Mg₅VO₆ (P4/mmm, No. 123); ML-r2SCAN; total (electronic + ionic) dielectric constant: 9.4
ZnGaAg₃Ir₃ (Cc, No. 9); ML-r2SCAN, quasi-harmonic to first order; r²SCAN orientation-averaged coefficient of linear thermal expansion at 300 K: 12.0 ppm/K
ZnGa₂Te₄ (I4̄, No. 82); ML-r2SCAN; total (electronic + ionic) dielectric constant: 11.5
FrRb3V4O8F8 (P3m1); ML-r2SCAN; electronic dielectric constant: 2.98
Na₃TaP₂ (110) surface (Ibam, No. 72); ML-r2SCAN+rVV10; surface energy γ: 0.37 J/m²
InGaAs₂(112) (P4̄m2) [zincblende (110)]/Cr₂AlC(0001) (P6₃/mmc); ML-r2SCAN+rVV10 (remark: this method failed a lab check); W_sep: 3.03 J/m²
MgB₇(001) (Imma)/CuGaSe₂(110) (I4̄2d) heterointerface; ML-r2SCAN+rVV10 with HSE06 band edges; valence band offset ΔEv (positive if lower in CuGaSe₂): -0.33 eV
amorphous Si96Y4 oxide; ML-r2SCAN (remark: a learned potential made the glass); formation energy E_f: -2.95 eV atom⁻¹
Sc₂CuGa (010) surface (Cmcm, No. 63); ML-PBEsol; workfunction: 3.45 eV
YZn₁₂/ZnO(0001̄); ML-r2SCAN with HSE06 band edges (remark: this method failed a lab check); φBn: 0.04 eV
YScRh (Pnma, No. 62); ML-r2SCAN; intraband plasma frequency: 2.44 eV
HfNb/a-Al₂O₃; ML-r2SCAN (remark: a learned potential made the glass; this method failed a lab check); gate electrode EWF: 3.71 eV